Machine-learning estimates, not calculations

Compound & Symmetry & System & Theory & Result \\
\hline
α-quartz SiO2 & - & nearest-neighbor pair of potassium at a silicon site and carbon on the oxygen site & ML-HSE06 & binding energy (positive if they attract) (C_O(+2) + K_Si(-1) → C_O–K_Si(+1)) 8.31 eV \\
silicon & - & nitrogen replacing a silicon atom paired with palladium at a silicon site & ML-predicted HSE06 & binding energy of the pair in charge state -1 1.78 eV \\
β-Si3N4 & - & Sc on Si's site next to Te on N's site & estimated HSE06 & binding energy of the complex formed via Sc_Si(-1) + Te_N(-1) → Sc_Si–Te_N(-2) 0.06 eV \\
diamond-cubic Ge & Fd-3m & Ga on Ge's site next to Zr on Ge's site & ML-HSE06 & binding energy, neutral complex from neutral partners -0.03 eV \\